{"compound": "K₂Sr₈SnF₂₂", "space_group": "P1̄", "method": "ML-DFT-r2SCAN", "E_f [eV/atom]": -3.83}
{"compound": "Nb5V", "space_group": "Cmmm", "method": "ML-DFT-r2SCAN", "E_f [eV/atom]": 0.03}
{"compound": "CaAcSb₄", "space_group": "F4̄3m", "method": "ML-DFT-r2SCAN", "E_f [eV/atom]": -0.76}
{"compound": "Cu₁₈MnIn₉B₇HfO₃₆", "space_group": "P3m1", "method": "ML-DFT-r2SCAN", "E_f [eV/atom]": -1.53}